Calculated results with some random noise added

Task: estimate the approximate HSE06 result for the Be_Al-Zn_Al complex in wurtzite AlN.
Answer: transition level above valence band (-1/-2) 1.89 eV

Task: estimate the approximate HSE06 result for the Ga_Mg-Na_Mg complex in rock-salt MgO.
Answer: charge-neutral pair binding energy 6.02 eV

Task: estimate the approximate r2SCAN result for Zn migration by the vacancy mechanism in In2O3 (Ia-3) (bixbyite, on In's site, paired with a vacancy of In, charge -4) (remark: The guest and the vacancy have formal charges of one sign, so they may repel, and be kept together only by the definition).
Answer: long-range migration barrier (in all three dimensions) 1.72 eV

Q: What does approximate HSE06 give for Ga on Hf's site next to a vacancy of O in Hf0.5Zr0.5O2 in hafnia's polar orthorhombic form, with Hf and Zr in alternate (001) planes?
A: The binding energy (positive if they attract) (Ga_Hf(0) + v_O(+2) → Ga_Hf–v_O(+2)) is 0.4 eV.

Task: estimate the approximate HSE06 result for substitutional N on the O site and interstitial H on neighbouring sites in crystalline InGaZnO4, with Ga and Zn ordered in rows.
Answer: E_B (neutral) 2.08 eV

Task: estimate the approximate r2SCAN result for substitutional Mo on the Ti sublattice diffusing with a Ti vacancy in hcp Ti.
Answer: migration barrier (in all three dimensions) 0.41 eV

Task: estimate the approximate r2SCAN result for Al interstitial carrying total charge +1 in SiC (P63mc) (4H).
Answer: energy barrier for diffusion (excluding formation) (within the (0 0 1) plane) 1.08 eV

Task: estimate the approximate HSE06 result for Al on the Sc sublattice and a single F atom replacing O on neighbouring sites in bixbyite Sc2O3.
Answer: binding energy (positive if they attract) (Al_Sc(0) + F_O(0) → Al_Sc–F_O(0)) 0.01 eV